These calculated values have been blurred a little, so none is exact.

The approximate r2SCAN prediction for the (0/-) thermodynamic transition level above the valence band edge of the calcium-nitrogen pair (Ca(Al)–N(O)) in alpha-aluminum(III) oxide is 1.53 eV.
For the junction between AlAs and GaSb0.25As0.75, (001) orientation, at the in-plane lattice constant of In0.75Al0.25P, the valence band discontinuity ΔEv (positive if higher in the first layer) expected from approximate HSE06 + spin-orbit coupling is -0.8 eV.
Estimated band offset shift (InAs − GaSb) for scandium occupying the gallium site at the boundary between the InAs layer and the underlying GaSb(001) (1.33·10¹⁴ at./cm²) (approximate r2SCAN): -0.02 eV.
[approximate r2SCAN] The energy on the Si site in the first atomic layer of Si0.75Ge0.25 relative to the main interface site for an interfacial Be_Ge or Be_Si defect in the Si0.75Ge0.25/Si(110) heterostructure (1.19·10¹⁴ at./cm²) (remark: the alloy is an ordered stand-in) is 0.08 eV.
Our approximate r2SCAN+rVV10 with HSE06 band edges estimate of the valence band discontinuity ΔEv (positive if higher in the bottom layer) for MoTe2 on GeSe (remark: this method failed a lab check: barrier for holes) is -0.19 eV.
The table lists the approximate HSE06 binding energy of the complex (positive = bound) for Ge(Al)[2-] + Mg(Al)[-] → (Ge(Al)–Mg(Al))[3-] for the germanium-magnesium pair (Ge(Al)–Mg(Al)) in α-aluminum(III) oxide (remark: some electrons of Ge_Al–Mg_Al(-3) may be the host's own) as -0.2 eV.
We report the approximate HSE06 highest saddle-point energy for solute jumps for gallium-vacancy-assisted migration of gallium-site scandium in zinc-blende gallium monophosphide (triply negative) as 0.45 eV.
For Cl on S's site next to a vacancy of W in 2H-WS2 (P63/mmc), the approximate HSE06 binding energy of the complex (positive = bound) for Fermi level at the valence band maximum is about 1.68 eV.
If approximate r2SCAN is used for Cu_i at the Si0.75Ge0.25/Si(110) heterointerface (0.6·10¹⁴ at./cm²) (remark: the alloy is an ordered stand-in), the resulting energy of segregation from the silicon interior to the interface is about -0.01 eV.
